Surrogate-model predictions

| Compound | Method | Remark | Ideal work of separation [J/m2] |
|---|---|---|---|
| tetragonal Nb$_{5}$Ge$_{3}$(211)/rhombohedral CaCN$_{2}$(01-12) | estimated r2SCAN+rVV10 | this method failed a lab check: work of separation | 0.89 |
| rhombohedral MgPSe$_{3}$(0001)/NaCl-type NaI(100) | estimated r2SCAN+rVV10 | - | 0.21 |
| P4/mmm NbIr(100) on Pnma LaYO3(100) | estimated r2SCAN+rVV10 | this method failed a lab check: work of separation | 2.04 |
| Al$_{3}$Sc(111) in contact with ZrO2-terminated cubic perovskite-structured BaZrO$_{3}$(001) | estimated r2SCAN+rVV10 | this method failed a lab check: a work of adhesion's change between two substrates | 1.13 |
| orthorhombic V$_{3}$B$_{4}$(112)/cubic MgPd(100) | estimated r2SCAN+rVV10 | - | 3.27 |
| tetragonal Ta$_{2}$Ni(101)/body-centered cubic Ta(110) | estimated r2SCAN+rVV10 | - | 4.77 |
| Ir(001) on KMgF3(110) (cubic perovskite structure) | estimated r2SCAN+rVV10 | this method failed a lab check: a work of adhesion's change between two substrates | 0.71 |
| orthorhombic CrB(111)/hexagonal Y$_{5}$Ge$_{3}$(10-10) | estimated r2SCAN+rVV10 | - | 3.18 |